ML estimates for known or invented materials:

ML-r²SCAN run on melt-quenched amorphous BiAlTaOx (Bi:Al:Ta = 48:47:5) (remark: a learned potential made the glass) finished: zero-frequency dielectric constant = 17.5